Neither calculated nor measured, every value below is a machine-learned model's estimate of what the named method would find. Some random noise has been added.

Note on Sb at a site normally held by Si at the Si(110) face beneath a layer of YRh5 (remark: an idealized interface): minimum segregation energy (interface minus semiconductor interior, at the most favourable site) with estimated DFT (r2SCAN) is -1.62 eV.
The value we adopt for the estimated DFT (r2SCAN) interface segregation energy (lowest-energy interface site minus semiconductor bulk site) of an extra H atom between lattice sites at the interface between a-Al0.5Ca0.5O0.91N0.23 and Si3Ge(001) (remark: an idealized interface; a learned potential made the glass) is -0.7 eV.
In the case of a single As atom replacing Si at the interface of Ni3Sn4 (relaxed from COD 2106093) on Si(111) (remark: an idealized interface), the dopant segregation energy (best interface site relative to the semiconductor interior, negative if the interface is preferred) from estimated DFT (r2SCAN) is about -0.4 eV.
In estimated DFT (r2SCAN), the interface segregation energy (lowest-energy interface site minus semiconductor bulk site) associated with one Te atom in place of a host Ge atom at the boundary between Ge(110) and a film of Er3Si5 (remark: an idealized interface) is -3.27 eV.
The estimated DFT (r2SCAN) value of the segregation energy (dopant energy at the best interface site minus that inside the semiconductor) for an interstitial Au atom at the junction of Gd3Si5 and Ge(110) (remark: an idealized interface) is -3.2 eV.
Checked the estimated DFT (r2SCAN) segregation energy (final minus initial energy as the dopant leaves the semiconductor interior for the best interface site) for B on a host lattice site at the interface of Ge(001) with an overlayer of Y2Au (remark: an idealized interface) and got -0.99 eV.
Turning to an interface between Pd and Ge(001) containing the Sc_i defect (remark: an idealized interface), the estimated DFT (r2SCAN) best-site segregation energy amounts to about -2.7 eV.
The entry for the LaPd3 (relaxed from COD 1523422)/SiGe(001) interface with a single B interstitial (remark: an idealized interface) records the estimated DFT (r2SCAN) segregation energy per atom (most stable interface position minus a position inside the semiconductor) as -2.99 eV.
The estimated DFT (r2SCAN) functional places the bulk-to-interface transfer energy (dopant energy at the best interface site minus that in the semiconductor) for an interface between CaGe2 (CaSi2 type) and Si(111) containing Sn on a host lattice site (remark: an idealized interface) at about -0.12 eV.
For the interface segregation energy for the Zr interstitial at the interface between Au (fcc) and Si(110) (remark: an idealized interface), the estimated DFT (r2SCAN) value is -3.32 eV.
According to estimated DFT (r2SCAN), the segregation energy (best interface site versus semiconductor bulk, negative values favour pile-up) for Zn substituting for Si at the interface between Zn and Si(110) (remark: an idealized interface) equals -1.5 eV.
Entry for a single Mn interstitial at the junction of WNi4 and Si(110) (remark: an idealized interface): estimated DFT (r2SCAN) segregation energy (best interface site versus semiconductor bulk, negative values favour pile-up) = about -2.16 eV.
As for the Ag/Ge(001) heterointerface hosting substitutional Ga (remark: an idealized interface), the segregation energy (final minus initial energy as the dopant leaves the semiconductor interior for the best interface site) with estimated DFT (r2SCAN) comes out at -0.2 eV.
For YB12 on Si(110) with the Ge-on-Si substitution at the interface (remark: an idealized interface), estimated DFT (r2SCAN) gives the bulk-to-interface transfer energy (dopant energy at the best interface site minus that in the semiconductor) as 0.3 eV.
Evaluating the segregation energy (best interface site versus semiconductor bulk, negative values favour pile-up) for an interstitial Ta atom at the Si(110) face beneath a layer of Lu (hcp) (remark: an idealized interface) with estimated DFT (r2SCAN) gives -3.0 eV.
